# Properties predicted by machine learning for real and hypothetical materials (not simulated directly)

formula  space group  theory  result
Y8CuTe4W3  Cmmm  ML-r2SCAN+rVV10  bulk resistivity × electron mean free path 33.0 ×10⁻¹⁶ Ω m²
La6MgAg  I4/mmm  ML-DFT (r2SCAN)  R at the reflectance dip 62.6 %